Sr$_{4}$SnSe$_{2}$O$_{3}$ [Imm2, orthorhombic], neutral vacant Se site (Va$_{\mathrm{Se}}$), selenium chemical potential at its upper limit by ML-DFT-r2SCAN -> formation energy 4.3 eV
KGeTe$_{2}$ [P6$_{3}$/mmc, hexagonal], neutral vacant Te site (Va$_{\mathrm{Te}}$), tellurium chemical potential at its upper limit by ML-r²SCAN+rVV10 -> formation energy 0.8 eV
SbAsS$_{3}$ [P2$_{1}$/c, monoclinic], neutral vacant Sb site (Va$_{\mathrm{Sb}}$), antimony chemical potential at its upper limit by ML-r²SCAN+rVV10 -> formation energy 2.0 eV
Ba5Sr10Se3S12 [C2], neutral S vacancy, S-rich by ML-r²SCAN+rVV10 -> formation energy 5.3 eV
Na3YPu2Se6 [C2/m], neutral Se vacancy, Se-rich by ML-r²SCAN+rVV10 -> formation energy 4.5 eV
Bi2GaAs3 [I-4m2], neutral As vacancy, As-rich by ML-r²SCAN+rVV10 -> formation energy 1.2 eV
Nb$_{6}$PtGa [Pmmm, orthorhombic], neutral vacant Nb site (Va$_{\mathrm{Nb}}$), niobium chemical potential at its upper limit by ML-DFT-r2SCAN -> formation energy 2.0 eV
NiPd$_{3}$V$_{4}$ [Cmc2$_{1}$, orthorhombic], neutral vacant Ni site (Va$_{\mathrm{Ni}}$), nickel chemical potential at its upper limit by ML-DFT-r2SCAN -> formation energy 2.1 eV